Properties predicted by machine learning for materials that may not exist

Calculations on triclinic MgCoN4O12 in P1 with ML-r2SCAN+U yield a logarithmic volume derivative of the magnetic moment of -0.03.
Calculations on triclinic CuGaAlF7 in P-1 with ML-r2SCAN yield a logarithmic volume derivative of the magnetic moment of 0.01.
With ML-r2SCAN+U, we obtain for cubic K2ZnNiF6 in Fm-3m a logarithmic volume derivative of the magnetic moment of -0.01.
Calculations on orthorhombic MgMnC2 in Amm2 with ML-r2SCAN yield a logarithmic volume derivative of the magnetic moment of 0.84.
With ML-r2SCAN, we obtain for monoclinic Cd2GdRuO6 in P21/c a logarithmic volume derivative of the magnetic moment of 0.04.
With ML-r2SCAN, we obtain for rhombohedral CuAlF6 in R-3 a logarithmic volume derivative of the magnetic moment of -0.07.
With ML-r2SCAN, we obtain for monoclinic Y2MoMnSi2C in Cm a logarithmic volume derivative of the magnetic moment of 2.05.
With ML-r2SCAN+U, we obtain for CuMgZnF6 in P-6m2 a logarithmic volume derivative of the magnetic moment of 0.03.
Calculations on orthorhombic ZnMn11O16 in C222 with ML-r2SCAN+U+rVV10 yield a logarithmic volume derivative of the magnetic moment of 0.18.
With ML-r2SCAN, we obtain for BaCuSe2 in P4/nmm a logarithmic volume derivative of the magnetic moment of 0.65.
With ML-r2SCAN, we obtain for orthorhombic Ni5Ag3 in Cmmm a logarithmic volume derivative of the magnetic moment of 1.11.
With ML-r2SCAN, we obtain for Mg3CoAl3Ge2 in P-62m a logarithmic volume derivative of the magnetic moment of 4.27.
With ML-r2SCAN, we obtain for tetragonal Ni9ZnIn2 in P4/mmm a logarithmic volume derivative of the magnetic moment of 1.05.
With ML-r2SCAN+U, we obtain for monoclinic Li2Mn3V3O12 in C2/c a logarithmic volume derivative of the magnetic moment of 0.11.
Calculations on triclinic VAs2O2F4 in P1 with ML-r2SCAN+U yield a logarithmic volume derivative of the magnetic moment of 0.03.
Calculations on monoclinic ordered MnSe1.5S0.5 in Pm with ML-r2SCAN+rVV10 yield a logarithmic volume derivative of the magnetic moment of 0.31.
Calculations on hexagonal Tb3MnPdC3N3 in P63/m with ML-r2SCAN (remark: 4f moments left out) yield a logarithmic volume derivative of the magnetic moment of 0.88.
Calculations on cubic KNiH3 in Pm-3m with ML-r2SCAN yield a logarithmic volume derivative of the magnetic moment of 1.06.
Calculations on rhombohedral MnCoSnO5 in R3m with ML-r2SCAN+U yield a logarithmic volume derivative of the magnetic moment of 0.40.
With ML-r2SCAN, we obtain for Co4FeGe3 in P-31m a logarithmic volume derivative of the magnetic moment of 0.76.
Calculations on triclinic MnCr2MoO6 in P1 with ML-r2SCAN+U yield a logarithmic volume derivative of the magnetic moment of 0.28.
Calculations on triclinic C14Li8Si2MoN12 in P-1 with ML-r2SCAN+rVV10 yield a logarithmic volume derivative of the magnetic moment of 0.13.
With ML-r2SCAN, we obtain for orthorhombic Er4Ir3RuC6 in Pmn21 (remark: 4f moments left out) a logarithmic volume derivative of the magnetic moment of 3.41.